C12H16AgBF4Cl4O2 in P-4; ML-r2SCAN+rVV10; vibrational free energy (1000 K): -26 meV/atom